ML estimates for materials that may not exist (not calculations)

When RbTl2AmF6 (C2/m, monoclinic) is calculated with ML-DFT (r2SCAN), the electron effective mass m* is 1.62 m₀.

We ran ML-r²SCAN+rVV10 on two-layer V2PtSe7 (remark: this method failed a lab check) and found that its work of adhesion (Wad) is 0.343 J/m².

When Zr solute in Ru at 500 K is calculated with ML-DFT (r2SCAN), the Gibbs energy of GB segregation is -0.66 eV.

We ran ML-r²SCAN+rVV10 on a-Si0.753B0.191N0.056:H (11 at.% H, mass density 2.027 g cm⁻³) (remark: a learned potential made the glass) and found that its Young's modulus of elasticity is 93 GPa.

When Hf4S (001) (Cmce, orthorhombic) is calculated with ML-DFT (r2SCAN), the vacuum work function is 3.89 eV.

We ran ML-DFT (r2SCAN) on HfMg16Zn9Pd6 (01-12) (P3, trigonal) and found that its vacuum work function is 3.80 eV.

We ran ML-r²SCAN+rVV10 on tetragonal ZnF2(100) grown on tetragonal MgF2(100), coincidence cell 2 (remark: this method failed a lab check) and found that its ideal work of separation (W_sep) is 1.80 J/m².

We ran ML-r²SCAN with HSE06 band edges on F_O in RbZn2(HPO4)(PO4) (P-1, triclinic) (in the growth that favours it most) (remark: further charges may be stable) and found that its defect formation enthalpy with the Fermi energy at midgap is 1.28 eV.

When RbMoO2(AsO4) (Fddd, orthorhombic) is calculated with ML-hybrid DFT (HSE06), the optical dielectric constant is 3.04.

We ran ML-r²SCAN with hybrid band edges on a-Si0.6Zn0.4O1.6/GaAs (remark: a learned potential made the glass; this method failed a lab check) and found that its conduction-band offset ΔEc (Si0.6Zn0.4O1.6 relative to GaAs) is 1.95 eV.

We ran ML-PBEsol with spin–orbit coupling on TaIn2 (P6222) and found that its ρ(300 K) is 47 μΩ·cm.

We ran ML-hybrid DFT (HSE06) on Si_N in Hf2N2S (P-3m1, trigonal) (remark: further charges may be stable) and found that its (0/-) acceptor level above the valence band is 1.65 eV.

When the ScCu2Ga/Si(100) metal-semiconductor junction, with segregated Ga is calculated with ML-r²SCAN with HSE06 band edges (remark: this method failed a lab check), the n-type Schottky barrier height is 0.20 eV.

When a-SiLaON (29.4 at.% Si, 8.8 at.% La, 41.4 at.% O and 20.4 at.% N) is calculated with ML-DFT (r2SCAN) (remark: a learned potential made the glass), the ΔE_form is -2.43 eV atom⁻¹.

When Ba7Al4S13 (31-1) (C2/c, monoclinic) (from the bulk band edges) is calculated with ML-r²SCAN+rVV10, the ionisation energy is 4.77 eV.

We ran ML-DFT (r2SCAN) on Na2RuO3 (11-2) (C2/m, monoclinic) and found that its surface energy is 0.96 J/m².

We ran ML-r²SCAN+rVV10 on amorphous zirconium scandium oxide (Sc/(Zr+Sc) = 0.49) (remark: a learned potential made the glass) and found that its per-atom formation energy is -3.73 eV atom⁻¹.

When WMo2N6 (001) (Pm, monoclinic) is calculated with ML-DFT-PBEsol, the ionisation energy is 6.22 eV.

When Na3TaSeS3 (R3m, rhombohedral) is calculated with ML-hybrid DFT (HSE06), the predicted bandgap energy is 3.71 eV.

We ran ML-DFT (r2SCAN) on CaB4Te6F2 (P-1, triclinic) and found that its formation energy from the elements is -0.81 eV atom⁻¹.

When P-43m Cu3NbS4(100) on P63/mmc BaNiO3(11-20), fit 2 is calculated with ML-r²SCAN+rVV10 with HSE06 band edges, the valence band discontinuity ΔEv (positive if higher in Cu3NbS4) is 1.67 eV.

We ran ML-DFT (r2SCAN) on BiRhO4(OSi)2 (P-1, triclinic) and found that its effective mass of holes is 3.4 m₀.

When Al3NbO7 (Pnma, orthorhombic) is calculated with ML-DFT (r2SCAN), the effective mass of holes is 2.75 m₀.

When amorphous As21Te67S12 is calculated with ML-r²SCAN+rVV10 (remark: a learned potential made the glass), the Young's modulus of elasticity is 18.7 GPa.